Machine-learning estimates, not calculations

estimated HSE06 gives a pair made of a vanadium atom occupying a C lattice site and a C antisite on the Si site in 4H-silicon carbide (remark: shallow levels aren't counted) a (+/2+) charge transition level above the VBM of 0.54 eV.

surrogate HSE06 predicts that Re on Ga's site next to interstitial Be in wurtzite GaN has a charge-neutral pair binding energy of 2.18 eV.

estimated HSE06 gives the S-on-N substitution next to the N vacancy in beta-Si3N4 (remark: shallow levels aren't counted) a -1/-2 level, VBM-referenced of 4.58 eV.

surrogate HSE06 predicts that Cu on Hf's site next to a vacancy of Hf in monoclinic HfO2 in P21/c has a reaction energy gain for Cu_Hf(-1) + v_Hf(0) → Cu_Hf–v_Hf(-1) of 1.23 eV.

surrogate HSE06 predicts that interstitial K beside a C atom occupying an O site in α-Al2O3 has a binding energy (positive if they attract) (C_O(0) + K_i(+1) → C_O–K_i(+1)) of 0.5 eV.

estimated HSE06 predicts that a nearest-neighbor pair of a Li atom at an interstitial site and a V_O vacancy in monoclinic ZrO2 in P21/c (remark: shallow levels aren't counted) has a +1/0 level, VBM-referenced of 4.57 eV.

ML-estimated HSE06 predicts that an extra, interstitial Cu atom beside a Cr interstitial in diamond cubic Si (remark: shallow levels aren't counted) has a +1/0 charge-state transition energy above the VBM of 1.07 eV.